Estimates from a network trained on simulations for real and hypothetical materials (not simulated directly).

ZnO/Ga₀.₃₁₂₅Al₀.₆₈₇₅N heterojunction (substrate: ZnO(0001)) / ML-HSE06 with spin–orbit coupling (remark: this method failed a lab check) / Ec(second layer) - Ec(first layer): 1.1 eV
InAs/InP₀.₈₁₂₅As₀.₁₈₇₅ heterojunction (substrate: AlAs(110)) / ML-HSE06 with spin–orbit coupling (remark: this method failed a lab check) / Ec(second layer) - Ec(first layer): 0.4 eV
Ga₀.₄₃₇₅In₀.₅₆₂₅As/Ga₀.₇₅In₀.₂₅Sb heterojunction (substrate: GaSb(001)) / ML-HSE06 with spin–orbit coupling (remark: this method failed a lab check) / Ec(second layer) - Ec(first layer): 0.7 eV
Al₀.₆₂₅In₀.₃₇₅Sb/Ga₀.₃₇₅In₀.₆₂₅As heterojunction (substrate: MgSe₀.₅₆₂₅Te₀.₄₃₇₅(001)) / ML-HSE06 with spin–orbit coupling (remark: this method failed a lab check) / Ec(second layer) - Ec(first layer): -1.4 eV
GaP₀.₈₇₅As₀.₁₂₅/Al₀.₈₇₅In₀.₁₂₅As heterojunction (substrate: GaAs(001)) / ML-HSE06 with spin–orbit coupling (remark: this method failed a lab check) / Ec(second layer) - Ec(first layer): 0.1 eV
GaSb₀.₆₈₇₅As₀.₃₁₂₅/Al₀.₇₅In₀.₂₅As heterojunction (substrate: GaP₀.₄₃₇₅Sb₀.₅₆₂₅(001)) / ML-HSE06 with spin–orbit coupling (remark: this method failed a lab check) / Ec(second layer) - Ec(first layer): 0.1 eV
GaSb₀.₉₃₇₅As₀.₀₆₂₅/CdSe heterojunction (substrate: GaSb(001)) / ML-HSE06 with spin–orbit coupling (remark: this method failed a lab check) / Ec(second layer) - Ec(first layer): -0.5 eV
Ga₀.₈₁₂₅In₀.₁₈₇₅P/Al₀.₆₈₇₅In₀.₃₁₂₅As heterojunction (substrate: InP(001)) / ML-HSE06 with spin–orbit coupling (remark: this method failed a lab check) / Ec(second layer) - Ec(first layer): 0.3 eV
Ge/Al₀.₂₅Ga₀.₇₅As₀.₈₁₂₅Sb₀.₁₈₇₅ heterojunction (substrate: InP(110)) / ML-HSE06 with spin–orbit coupling (remark: this method failed a lab check) / Ec(second layer) - Ec(first layer): 0.4 eV
In₀.₃₇₅Ga₀.₆₂₅As₀.₂₅P₀.₇₅/Al₀.₃₇₅In₀.₆₂₅P heterojunction (substrate: In₀.₃₇₅Al₀.₆₂₅As(001)) / ML-HSE06 with spin–orbit coupling (remark: this method failed a lab check) / Ec(second layer) - Ec(first layer): 0.4 eV
Ga₀.₄₃₇₅In₀.₅₆₂₅Sb/GaSb₀.₈₇₅P₀.₁₂₅ heterojunction (substrate: AlAs₀.₈₁₂₅Sb₀.₁₈₇₅(001)) / ML-HSE06 with spin–orbit coupling (remark: this method failed a lab check) / Ec(second layer) - Ec(first layer): 0.3 eV
Ge₀.₅₉₃₇₅Si₀.₄₀₆₂₅/ZnTe₀.₁₈₇₅Se₀.₈₁₂₅ heterojunction (substrate: Ge(110)) / ML-HSE06 with spin–orbit coupling (remark: this method failed a lab check) / Ec(second layer) - Ec(first layer): 0.2 eV